Properties predicted by machine learning for real and hypothetical materials:

Q: What does ML-DFT (r2SCAN) give for Ta₂Co deposited on diamond(110)?
A: The interface energy is 3.53 J/m².

Task: estimate the ML-DFT (r2SCAN) result for Y₁₂Al₃Ni₃Sn₄ (space group P2/m, no. 10).
Answer: predicted band gap 0.00 eV

Q: What does ML-hybrid DFT (HSE06) give for BaNb₂O₆ (0001) (space group P-31m, no. 162) (from the bulk band edges)?
A: The ionization potential is 5.39 eV.

Task: estimate the ML-r2SCAN+rVV10 result for NiSi(111) with an Au(001) overlayer (remark: this method failed a lab check).
Answer: work of separation 2.62 J/m²

Task: estimate the ML-DFT (r2SCAN) result for Ba₃Ag₃In (0 1 0) (space group Cmcm, no. 63).
Answer: surface energy 0.42 J/m²

Task: estimate the ML-r2SCAN+rVV10 result for the (001) surface of Cu2CdSnTe3Se (space group Cm).
Answer: surface energy 0.42 J/m²

Q: What does ML-hybrid DFT (HSE06) give for Sr₈Rh₂P (space group C2/m, no. 12)?
A: The predicted band gap is 0.00 eV.

Task: estimate the ML-HSE06+SOC result for In₀.₈₁₂₅Ga₀.₁₈₇₅As₀.₅P₀.₅/InAsP (P fraction 0.75), pseudomorphic on GaSb(001) (remark: this method failed a lab check).
Answer: electron barrier from the first layer into the second 0.11 eV

Task: estimate the ML-r2SCAN+D3 result for Ge₃₄Sb₁₉Te₄₇ glass (remark: a learned potential made the glass).
Answer: formation energy 0.06 eV/atom

Q: What does ML-r2SCAN+rVV10, quasi-harmonic to first order give for La₄Si₃ (space group I-43d, no. 220)?
A: The mean linear thermal expansion at 300 K by r2SCAN is 10.5 10⁻⁶/K.

Q: What does ML-r2SCAN+rVV10 give for Ta₀.₅₃Zr₀.₂₄Al₀.₂₃O₂.₁₅ glass (remark: a learned potential made the glass)?
A: The formation energy is -3.21 eV/atom.

Task: estimate the ML-r2SCAN and r2SCAN+rVV10 result for C₉H₂₀Br₄ClN (space group I-4, no. 82).
Answer: electronic permittivity 2.91

Task: estimate the ML-r2SCAN+rVV10 with HSE06 band edges result for cubic GeTe(100) with an orthorhombic ScAlN₂(010) [wurtzite (10-10)] overlayer.
Answer: valence offset (film less substrate) -2.48 eV

Q: What does ML-DFT (r2SCAN) give for the (130) surface of KSn2I4Cl (space group Cmcm)?
A: The ionization potential is 5.70 eV.

Task: estimate the ML-r2SCAN+rVV10 result for Mg₃Al₂O₆ (0 0 1) (space group I4/mmm, no. 139).
Answer: surface energy 1.13 J/m²

Task: estimate the ML-DFT (r2SCAN) result for Zr₀.₆₉Al₀.₂₃Ti₀.₀₈O₁.₈₈₅ glass (remark: a learned potential made the glass).
Answer: static dielectric constant 20.6

Q: What does ML-DFT (r2SCAN) give for V64Al31GeC32 (space group P-6m2)?
A: The formation energy is -0.55 eV per atom.

Q: What does ML-hybrid DFT (HSE06) give for Nb₂SBr₃ (space group C2/m, no. 12)?
A: The predicted band gap is 0.89 eV.

Task: estimate the ML-DFT (r2SCAN) result for LaC₂ deposited on GaAs(100).
Answer: interface energy -0.48 J/m²

Q: What does ML-r2SCAN+rVV10 with HSE06 band edges give for hexagonal WN(0001)/trigonal HfSe₂(0001) (remark: this method failed a lab check)?
A: The electron barrier is 0.18 eV.

Task: estimate the ML-HSE06+SOC result for In₀.₆₈₇₅Al₀.₃₁₂₅As₀.₂₅Sb₀.₇₅/InGaAs (In fraction 0.75), pseudomorphic on GaSb(001) (remark: this method failed a lab check).
Answer: electron barrier from the first layer into the second -0.82 eV

Q: What does ML-DFT (PBEsol) give for Ti₂V₃Si (10-12) (space group P6₃/mmc, no. 194)?
A: The surface energy is 2.52 J/m².

Task: estimate the ML-r2SCAN+rVV10 result for neutral v(Si) in SiAsS₃ (space group R-3, no. 148) (Si-rich limit).
Answer: formation energy 2.35 eV

Q: What does ML-DFT (r2SCAN) give for N₂Ni₉Ga (space group P4/mmm, no. 123)?
A: The bulk modulus is 223 GPa.